These calculated values have been blurred a little, so none is exact

approximate HSE06 run on monoclinic HfO2, H_i-N_i pair (remark: H_i–N_i can rearrange into a lower defect; N_i can rearrange into a lower defect) finished: binding energy for H_i(+1) + N_i(+1) → H_i–N_i(+2) = 0.02 eV